Task: estimate the ML-r2SCAN+rVV10 shifted to the HSE06 gap result for triclinic Si$_{10}$H$_{14}$N$_2$O$_5$ (P1).
Answer: long-wavelength refractive index 1.74

Task: estimate the ML-r2SCAN+rVV10 shifted to the HSE06 gap result for SrCaRu2Br12 (C2/c).
Answer: long-wavelength refractive index 2.34